However they are worded, all statements below give machine-learned estimates of the named method's results, not calculations or measurements. Some random noise has been added.

If ML-r²SCAN+rVV10 is used for In (101) on Mo2N (100) with 0.57 ML of manganese where the two meet (remark: this method has passed no lab check, and failed one on pairs that react), the resulting relaxed separation work is 3.0 J m⁻².
ML-DFT-r2SCAN puts the work of separation (relaxed separated slabs minus the joined interface, per unit area, with the impurity on its preferred side) for the interface between Pb (111) and AlF3 (01-12) containing 3.1e14 atoms/cm² of titanium (remark: not checked against measurements) at about 0.4 J m⁻².
Result for Sb on Al's site next to Zr on Al's site in theta-Al2O3 (C2/m), ML-DFT-HSE06 level, Eb for neutral pair from neutral constituents (energy cost of separating the pair): about 0.93 eV.
For reference, the ML-DFT-r2SCAN segregation energy for PdTe (relaxed from COD 1538227) on Si (111) with the Cl_i defect at the interface (remark: an idealized interface) is -3.2 eV.
